Learned estimates of DFT results for real and hypothetical materials (not simulated directly)

crystal & space group & system & theory & antisite pair formation energy (nearby sites) [eV] \\
\hline
cubic zinc indate (ZnIn$_2$O$_4$) & #227 & interchange of one In atom and one Zn atom, charge: 0 & ML-r2SCAN & 0.3 \\
LaScHf2O7 & Imma & Sc and La on each other's sites, charge: 0 & ML-r2SCAN & 1.5 \\
orthorhombic Mg$_6$Au$_5$ & #71 & interchange of one Au atom and one Mg atom, charge: 0 & ML-r2SCAN & 0.9 \\
monoclinic Ge$_2$SnS$_4$ & #14 & interchange of one Ge atom and one Sn atom, charge: 0 & ML-r2SCAN+rVV10 & 0.6 \\